Rough figures, taken from calculations and perturbed at random

Compound	Symmetry	Case	Theory	Remark	Result
monoclinic ZrO2	P21/c	Nb on Zr's site next to Sr on Zr's site	approximate DFT-HSE06	the host may rearrange around Sr_Zr(0)	complex binding energy (neutral defects, energy released on pairing) 2.62 eV
bixbyite In2O3	Ia-3	N on O's site next to Sn on In's site	approximate DFT-HSE06	-	transition level ε(2+/+) measured from the VBM 1.45 eV
silicon carbide	#186	V_Si-mediated Sn_Si diffusion, 4H, neutral charge state, unpaired electrons: 2	approximate DFT-r2SCAN	-	energy barrier for migration within the (0 0 1) plane 5.94 eV
monoclinic hafnium dioxide	#14	substitutional Sc impurity at the Hf site complexed with F in an interstitial position	approximate DFT-HSE06	Sc_Hf–F_i can rearrange into a lower defect; F_i can rearrange into a lower defect	complex binding energy (Fermi energy at the conduction band edge, energy released on pairing) 0.02 eV
alpha-aluminium oxide	-	substitutional Si impurity at the Al site complexed with a substitutional Y impurity at the Al site	approximate DFT-HSE06	Si_Al–Y_Al(-3) may not be converged; some electrons of Si_Al–Y_Al(-3) may be the host's own; some electrons of Si_Al(-3) may be the host's own	complex binding energy ((Si_Al–Y_Al)^{3-} from Si_Al^{3-} + Y_Al^{0}, energy released on pairing) 0.77 eV
rhombohedral perovskite lanthanum aluminum oxide	-	substitutional Ca impurity at the La site complexed with a substitutional Mg impurity at the Al site	approximate DFT-HSE06	the host may rearrange around Ca_La–Mg_Al(+2)	complex binding energy ((Ca_La–Mg_Al)^{2+} from Ca_La^{+} + Mg_Al^{+}, energy released on pairing) 1.29 eV
α-quartz silicon dioxide	-	substitutional B impurity at the Si site complexed with Cu in an interstitial position	approximate DFT-HSE06	the host may rearrange around B_Si–Cu_i(-2)	transition level ε(0/2-) measured down from the CBM 0.43 eV
w-aluminum nitride	-	substitutional Ca impurity at the Al site complexed with a substitutional Si impurity at the Al site	approximate DFT-HSE06	-	complex binding energy ((Ca_Al–Si_Al)^{2+} from Ca_Al^{+} + Si_Al^{+}, energy released on pairing) 0.33 eV
ordered Hf0.5Zr0.5O2	#7	substitutional W impurity at the Hf site complexed with the Hf vacancy, ordered alloy	approximate DFT-HSE06	W_Hf–v_Hf(-5) may not be converged; W_Hf–v_Hf can rearrange into a lower defect; v_Hf can rearrange into a lower defect; a level of W_Hf–v_Hf may be missing	complex binding energy ((W_Hf–V_Hf)^{5-} from W_Hf^{-} + V_Hf^{4-}, energy released on pairing) -0.41 eV
zinc telluride	#216	substitutional Cl impurity at the Te site complexed with a substitutional Cl impurity at the Te site	approximate DFT-HSE06	the host may rearrange around Cl_Te–Cl_Te(0)	transition level ε(2+/0) measured down from the CBM 0.76 eV
Si2N2O	Cmc21	Al on Si's site next to a vacancy of O	approximate DFT-HSE06	-	complex binding energy (neutral defects, energy released on pairing) 1.1 eV
yttrium(III) oxide	#206	Ni_i diffusion, bixbyite, neutral charge state	approximate DFT-HSE06	-	3D migration energy barrier E_m 1.76 eV
wurtzite GaN	P63mc	B on Ga's site next to Li on Ga's site	approximate DFT-HSE06	-	complex binding energy ((B_Ga–Li_Ga)^{2-} from B_Ga^{0} + Li_Ga^{2-}, energy released on pairing) 0.14 eV
diamond cubic Si	Fd-3m	Al on Si's site next to In on Si's site	approximate DFT-HSE06	-	complex binding energy ((Al_Si–In_Si)^{2-} from Al_Si^{-} + In_Si^{-}, energy released on pairing) -0.53 eV
gallium(III) phosphide	#216	Ru_i diffusion, zinc-blende, 2+ charge state	approximate DFT-r2SCAN	At the highest saddle the closed shell isn't the lowest electronic state; If the spin changes on the way, to 2 unpaired electrons, the barrier in r2SCAN in the smaller cell could be as low as 1.57 eV	3D migration energy barrier E_m 1.04 eV
A-type lanthanum(III) oxide	-	substitutional F impurity at the O site complexed with a substitutional Zr impurity at the La site	approximate DFT-HSE06	-	complex binding energy (Fermi level at the host's own trapped hole's level, energy released on pairing) -0.07 eV
cadmium telluride	#216	Ge_i diffusion, zinc-blende, 2+ charge state	approximate DFT-r2SCAN	-	3D migration energy barrier E_m 0.89 eV
IGZO	#10	substitutional Al impurity at the Zn site complexed with the Zn vacancy, ordered alloy	approximate DFT-HSE06	the host may rearrange around Al_Zn–v_Zn(+2); a lower state of Al_Zn–v_Zn(+2) may be missing	transition level ε(2+/-) measured from the VBM 1.59 eV
beta-Si3N4	P63/m	C on N's site next to interstitial O	approximate DFT-HSE06	-	complex binding energy ((C_N–O_i)^{0} from C_N^{0} + O_i^{0}, energy released on pairing) 2.12 eV
magnesia	#225	V_O-mediated S_O diffusion, rock-salt, 2+ charge state	approximate DFT-HSE06	-	3D migration energy barrier E_m 2.21 eV